Estimates for ideal, clean interfaces

crystal	theory	remark	work of separation [J/m²]
aluminum (111)/Sr-terminated strontium hafnate (010)	ML-estimated r2SCAN+rVV10	this method failed a lab check: a work of adhesion's change between two substrates	1.11
tetragonal Hf3Si2 (110) on a η′-Cu6Sn5 (100) substrate	ML-estimated r2SCAN+rVV10	-	3.54
L21 Co2MnAl (100) on a chalcopyrite silver indium telluride (001) substrate	ML-estimated r2SCAN+rVV10	this method failed a lab check: work of separation	2.1
1T-PdTe2 (0001) on a fcc copper (100) substrate	ML-estimated r2SCAN+rVV10	-	1.77
cubic zirconium carbide (100) on a WC-type zirconium monotelluride (10-10) substrate	ML-estimated r2SCAN+rVV10	-	0.56
hexagonal Nb2AlC (10-10) on a tetragonal ditantalum boride (101) substrate	ML-estimated r2SCAN+rVV10	-	3.31
barium (110)/molybdenum monocarbide (10−11)	ML-estimated r2SCAN+rVV10	this method has passed no lab check, and failed one on pairs that react	1.75
trigonal CaIr2P2 (0001) on an antifluorite sodium oxide (111) substrate	ML-estimated r2SCAN+rVV10	-	0.72